Estimated by a model fitted to DFT

1. I-42m Cu2CdSnS4(001) on P-43m Cu3TaSe4(110): surrogate r²SCAN+rVV10 work of separation 0.5 J/m²
2. NiSb2(101) [Pnnm] on a W(100) [Im-3m] substrate: surrogate r²SCAN+rVV10 work of separation 3.18 J/m²
3. FeNi(100) [P4/mmm] on a BN(0001) [P63/mmc] substrate: surrogate r²SCAN+rVV10 (remark: this method failed a lab check: work of separation) work of separation 0.37 J/m²
4. ZrB2(10-11) [P6/mmm] on a HoTe(100) [Fm-3m] substrate: surrogate r²SCAN+rVV10 work of separation 1.68 J/m²
5. Zr3Si(110) [P42/n] on an YPt2(110) [Fd-3m] substrate: surrogate r²SCAN+rVV10 work of separation 4.18 J/m²
6. ErMg(110) [Pm-3m] on an Ag2BaSnSe4(001) [I222] substrate: surrogate r²SCAN+rVV10 (remark: this method failed a lab check: work of separation) work of separation 2.14 J/m²
7. CoAl(110) [Pm-3m] on a Gd2BiO2(101) [I4/mmm] substrate: surrogate r²SCAN+rVV10 work of separation 1.46 J/m²
8. CuAu3(100) [Pm-3m] on a ThTe(110) [Pm-3m] substrate: surrogate r²SCAN+rVV10 work of separation 2.31 J/m²
9. BaPd(010) [Cmcm] on a K3OI(110) [Pm-3m] substrate: surrogate r²SCAN+rVV10 (remark: this method failed a lab check: work of separation) work of separation 0.45 J/m²
10. Pt(100) [Fm-3m] on a Tb2O2Te(101) [I4/mmm] substrate: surrogate r²SCAN+rVV10 (remark: this method failed a lab check: work of separation) work of separation 2.06 J/m²
11. CrB4(100) [Pnnm] on an AlP(110) [F-43m] substrate: surrogate r²SCAN+rVV10 (remark: this method failed a lab check: work of separation) work of separation 2.74 J/m²
12. BiInO3(010) [Pna21] on a SrHfO3(001) [Pnma] substrate: surrogate r²SCAN+rVV10 work of separation 2.61 J/m²
13. BiInO3(010) [Pna21] on a CrSBr(001) [Pmmn] substrate: surrogate r²SCAN+rVV10 work of separation 0.32 J/m²
14. Ti5Si3(10-11) [P63/mcm] on an IrGe(011) [Pnma] substrate: surrogate r²SCAN+rVV10 work of separation 3.66 J/m²
15. P21212 Pd7Se4(110) on Pnma BaCu2S2(100): surrogate r²SCAN+rVV10 (remark: this method failed a lab check: work of separation) work of separation 1.52 J/m²
16. Pt2Ge(11-21) [P-62m] on a Ta5Si3(101) [I4/mcm] substrate: surrogate r²SCAN+rVV10 work of separation 4.3 J/m²
17. TiC(100) [Fm-3m] on a Nb2Se(100) [C2/m] substrate: surrogate r²SCAN+rVV10 work of separation 1.95 J/m²
18. Fm-3m Na2S(111) on F-43m BP(110): surrogate r²SCAN+rVV10 work of separation 0.38 J/m²
19. RhTe(10-10) [P63/mmc] on a CuAl2(211) [I4/mcm] substrate: surrogate r²SCAN+rVV10 work of separation 1.84 J/m²
20. NiSb(10-11) [P63/mmc] on a CaMg2As2(0001) [P-3m1] substrate: surrogate r²SCAN+rVV10 (remark: this method failed a lab check: work of separation) work of separation 1.47 J/m²
21. Fm-3m Ni(111) on P63/mmc C(0001): surrogate r²SCAN+rVV10 work of separation 0.63 J/m²
22. Co2MnSi(111) [Fm-3m] on a Cu(110) [Fm-3m] substrate: surrogate r²SCAN+rVV10 work of separation 3.84 J/m²
23. YAg(100) [Pm-3m] on a Hf3AlN(021) [Cmcm] substrate: surrogate r²SCAN+rVV10 work of separation 2.92 J/m²
24. Pt(001) on top of MoB2(10−14): surrogate r²SCAN+rVV10 (remark: this method has passed no lab check, and failed one on pairs that react) work of separation 4.39 J/m²